README: all listed values are machine-learned estimates of what the stated method would give and should not be cited as calculations or measurements. Some random noise has been added.

Within the ML-HSE06 approximation, the pair stabilization energy (energy saved by combining two neutral defects into a neutral complex) for a defect pair in HfSiO4 with Ga occupying one Hf site next to the Co-on-Hf substitution takes the value about 0.7 eV.
In ML-HSE06, the neutral-state binding energy associated with the 1NN complex of an extra Zr atom between lattice sites with the N_i defect in AlN is 4.14 eV.
The table lists the ML-HSE06 binding energy for one Ge atom in place of a host Mo atom and one Te atom in place of a host S atom side by side in MoS2 (P63/mmc) (remark: all defects neutral) as 0.2 eV.
[ML-HSE06] The pair binding energy for an extra Hf atom between lattice sites next to one Mg atom in place of a host Al atom in rhombohedral LaAlO3 (remark: all defects neutral) is 5.2 eV.
For the defect-pair binding energy for the nearest-neighbour pair of Ca substituting for Cd and the Si-on-Te substitution in zinc-blende CdTe (remark: all defects neutral), the ML-HSE06 value is about 0.0 eV.
The complex binding energy (sum of the two neutral formation energies minus that of the neutral pair) that ML-HSE06 assigns to a complex of Ag at an interstitial site and a single Li interstitial at nearest-neighbour separation in rutile GeO2 is 0.7 eV.
For the nearest-neighbour pair of substitutional S on the Te site and a single Pd interstitial in ZnTe, ML-HSE06 gives the binding energy (cost of moving the two defects far apart, all species neutral) as about 0.4 eV.
The ML-HSE06 functional places the defect binding energy (pair and separate parts all uncharged, positive means bound) for O occupying one N site and interstitial Sc on neighbouring sites in GaN at 0.6 eV.
The pair dissociation energy (energy needed to split the neutral pair into isolated neutral defects) obtained with ML-HSE06 for the nearest-neighbour configuration of one C atom in an interstitial position and one Sb atom in place of a host Ga atom in wurtzite GaN is 1.59 eV.
ML-HSE06 pair dissociation energy (energy needed to split the neutral pair into isolated neutral defects) for the 1NN complex of the N interstitial with the Co interstitial in Sc2O3 (Ia-3): 4.9 eV.
The ML-HSE06 prediction for the binding energy (drop in energy from two distant neutral defects to one neutral pair) of an interstitial Cl atom immediately neighbouring a single Si atom replacing O in rutile SnO2 is 2.8 eV.
If ML-HSE06 is used for interstitial Sc paired with S at a site normally held by O at nearest-neighbour distance in anatase TiO2, the resulting pair binding energy (neutral charge states, negative if unbound) is 0.0 eV.
With ML-HSE06, the neutral binding energy (referenced to the two isolated neutral defects, positive if pairing is favoured) for one Bi atom in place of a host As atom immediately neighbouring F at a site normally held by As in zinc-blende AlAs is 0.60 eV.
ML-HSE06 complex binding energy (sum of the two neutral formation energies minus that of the neutral pair) for AlAs with the Au-on-Al substitution sitting right next to one P atom in place of a host As atom: 0.5 eV.
ML-HSE06 binding energy (cost of moving the two defects far apart, all species neutral) for interstitial Ag adjacent to the Te_O substitutional defect in ZrO2: 0.3 eV.
